| Formula | Method | Potential step due to the interface dipole [eV] |
|---|---|---|
| Bi2Te2S(0001) covered by NaBr(100) | ML-r2SCAN+rVV10 | -0.03 |
| Cmmm Nb5B6(010) on I-42m Cu2ZnSiTe4(110) | ML-r2SCAN+rVV10 | -0.71 |
| MoSe2(0001) covered by Ti5Si3(10-11) | ML-r2SCAN+rVV10 | -1.16 |
| Fm-3m Pt(111) on Fm-3m PbS(111), fit 2 | ML-r2SCAN+rVV10 | 1.97 |
| Zr3GeO8(001) covered by ZrSiS(001) | ML-r2SCAN+rVV10 | 0.19 |
| C2/m TaAs2(20-1) on I-42d CuInS2(101) | ML-r2SCAN+rVV10 | 0.07 |
| Ag2MoO4(111) covered by CdF2(110) | ML-r2SCAN+rVV10 | -0.46 |
| GaP(100) covered by SrF2(111) | ML-r2SCAN+rVV10 | -1.24 |
| SiGe(110) covered by HoMg(110) | ML-r2SCAN+rVV10 | -1.08 |
| CaPdF6(01-12) covered by RbLuO2(0001) | ML-r2SCAN+rVV10 | -4.54 |
| MoSe2(0001) covered by ScNiSb(110), fit 2 | ML-r2SCAN+rVV10 | -0.43 |
| P6/mmm LaCu2(10-11) on P-421m BaS3(100), fit 2 | ML-r2SCAN+rVV10 | -1.31 |
| CaCl2(100) covered by AuSn(10-10) | ML-r2SCAN+rVV10 | -0.75 |
| Ca3PN(100) covered by MgAu(100) | ML-r2SCAN+rVV10 | 1.87 |
| Sr4As2O(001) covered by ZnSb(001) | ML-r2SCAN+rVV10 | 1.48 |
| CdCl2(0001) covered by Au(110) | ML-r2SCAN+rVV10 | 0.59 |
| TbNiSb(110) covered by AcH2(110), fit 3 | ML-r2SCAN+rVV10 | -1.95 |
| SnS2(0001) covered by Ca3Ti2O7(100) | ML-r2SCAN+rVV10 | -0.69 |
| GdScO3(001) covered by BaF2(111) | ML-r2SCAN+rVV10 | -1.13 |
| AlGaN2(100) [wurtzite (11-20)] covered by AgI(100) | ML-r2SCAN+rVV10 | 0.00 |
| OsP2(101) covered by CdTe(110), fit 2 | ML-r2SCAN+rVV10 | -0.50 |
| ScNiSb(110) covered by Ba2In2O5(100) | ML-r2SCAN+rVV10 | 0.34 |
| P63/mmc AuSn(0001) on Pmn21 Cu2CdSiS4(010) | ML-r2SCAN+rVV10 | 0.03 |
| LaRhO3(100) covered by AlGaAs2(100) [zincblende (110)] | ML-r2SCAN+rVV10 | 0.89 |